Learned estimates of DFT results for possibly hypothetical materials:

When Si6Ag5Sb (Cmmm) is calculated with ML-r2SCAN meta-GGA, the DOS at E_F is 0.295 per eV per atom.

When Zr4N3 (C2/m) is calculated with ML-r2SCAN meta-GGA, the DOS at E_F is 0.394 per eV per atom.